Estimates, from a fitted model

Columns: ML-estimated energy gap [eV]; ML-estimated average atomic volume [Å³]; ML-estimated bulk modulus [GPa]; ML-estimated thermal conductivity [W/(m K)]; ML-estimated enthalpy of formation from the elements [eV/at.]
Li3NbSe4, 2.66 26.4 12.7 2.2 -1.12
Pb0.93Cd0.07Te, 0.34 33.1 40.9 1.5 -0.36
Lu0.26Tm0.74VO4, 3.65 12.96 141 6.2 -3.16
Al18Li2O39, 5.91 9.91 158 9 -2.79
GdS3Tm (No. 62), 2.29 22.4 79 1.2 -2.32
Ba0.6Sr1.4NiMoO6, 2.06 12.55 135 2.3 -2.51
Mn0.5Pt0.5S, 1.36 18.73 78 6.8 -0.70
CuN4NiS4, 1.88 18.25 25.9 3.7 0.31
Cl2O17Sb10Y2, 3.07 17.18 42.6 1.4 -1.87
AlInO4Zn, 3.98 11.20 180 10 -2.46
SrAg6Te3O12, 2.22 14.31 84 0.8 -1.02
Cs0.6K0.4O6TlV2, 2.60 18.00 33.4 1.1 -2.21
Cu0.96Sn0.9Si0.1Te2, 0.59 28.9 39.2 1.5 -0.21
Cs1.6Rb0.4Te, 3.28 50.8 11.2 0.71 -1.25
Ge2MgSe14Tb6, 1.84 24.1 60 0.77 -1.59
AlNaO6Se2, 5.68 12.63 52 2.3 -1.80